ML-r2SCAN+U gives rhombohedral SrNi₂MoO₆ in #146 a largest sphere-integrated spin magnetic moment of 1.6 Bohr magnetons.
ML-r2SCAN predicts that rhombohedral CaOsH₆ in #166 has an effective hole mass parallel to the ab plane of 1.8 m0.
ML-HSE06 + SOC gives the interface of InₓAl₁₋ₓAs (x = 0.0625) with In₀.₇₅Ga₀.₂₅As₀.₂₅Sb₀.₇₅ on Al₀.₁₂₅Ga₀.₈₇₅As(001) a predicted Eg(In₀.₇₅Ga₀.₂₅As₀.₂₅Sb₀.₇₅) of 0.12 eV.
ML-r2SCAN gives the (011) face of orthorhombic Zr₅AlIn₆ in #71 a directionally averaged tensile surface stress of 1.6 N/m.
ML-r2SCAN+rVV10 predicts that tetragonal Mg₈In₈Sb₈SeS₇ in #107 (T = 300 K) has a lattice thermal diffusivity of 1.9 mm²/s.
ML-r2SCAN+rVV10 shifted to the HSE06 gap gives AcIn6IrPbCl14 in P4/mmm an optical constant n at 589 nm of 2.2.
ML-r2SCAN gives monoclinic Y₆P₂TeS₃ in #12 a B of 86 GPa.
ML-HSE06 predicts that orthorhombic Mg₄InAsTe₄ in #36 has a calculated density of 4.0 g/cm^3.